Calculated results with some random noise added

monoclinic HfO2, complex of W occupying one Hf site and the Si-on-Hf substitution at nearest-neighbour separation / approximate HSE06 / complex binding energy with E_F at the host's own trapped hole's level 0.01 eV